Q: What does ML-DD-RSH-CAM with spin-orbit coupling give for Ba2Te3 [Cmc21]?
A: The estimated band gap is 1.29 eV.

Task: estimate the ML-GW (G₀W₀@r2SCAN) result for Pd2Y2O5 [P42/m].
Answer: estimated band gap 2.71 eV

Task: estimate the ML-G0W0 with spin-orbit coupling result for KGa3As2S2 [I-4m2].
Answer: estimated band gap 2.02 eV

Q: What does ML-DFT-HSE06 give for CuGa3TaGdO10 [P1]?
A: The estimated band gap is 2.11 eV.